Surrogate-model predictions

{"formula": "ZB InP", "case": "single Be atom replacing In directly beside the Ge_In substitutional defect", "xc": "ML-HSE06", "association energy for Be_In(-1) + Ge_In(+1) → Be_In–Ge_In(0) [eV]": 0.23}
{"formula": "c-Si", "case": "pair made of interstitial vanadium and indium on a lattice site", "xc": "surrogate HSE", "remark": "shallow levels aren't counted", "transition level below conduction band (+1/0) [eV]": 0.29}
{"formula": "zinc-blende ZnTe", "case": "one As atom in place of a host Zn atom next to the Y-on-Zn substitution", "xc": "surrogate HSE06", "remark": "shallow levels aren't counted", "thermodynamic charge transition level (+1/0) from the valence band [eV]": 0.81}
{"formula": "zinc-blende GaAs", "sg": "F-43m", "case": "N_As substitution paired with a Mn_i interstitial", "xc": "ML-HSE06", "remark": "shallow levels aren't counted", "E_C − ε(+1/0) [eV]": 0.47}
{"formula": "tetragonal GeO2", "case": "complex of As substituting for Ge and interstitial Co", "xc": "ML-predicted HSE06", "binding energy evaluated at mid-gap [eV]": -0.76}
{"formula": "SiGe, ordered as zinc blende (the real alloy is random)", "case": "V_Si defect and Al at a site normally held by Ge on neighbouring sites", "xc": "estimated HSE06", "association energy for Al_Ge(-1) + v_Si(+1) + h⁺ → Al_Ge–v_Si(+1) [eV]": 1.11}
{"formula": "HfSiO4", "sg": "I41/amd", "case": "1NN complex of Ti occupying one Si site with In at a site normally held by Hf", "xc": "estimated HSE06", "binding energy of the -1 complex [eV]": 0.15}
{"formula": "SiC", "case": "P atom at an interstitial site with charge 0, 3C", "xc": "surrogate HSE06", "migration barrier [eV]": 1.52}